# Approximate values from a learned model (not simulated directly)

crystal  functional  remark  formation energy per atom (E_form) [eV per atom]
non-crystalline Zr41Ti39Ni20  ML-r²SCAN  a learned potential made the glass  -0.05